ML-DFT (r2SCAN) gives Eu on CdS(0001) an interface energy of -5.12 J/m².
ML-DFT (r2SCAN) predicts that Y2C on Si(110) has an interface energy of -0.30 J/m².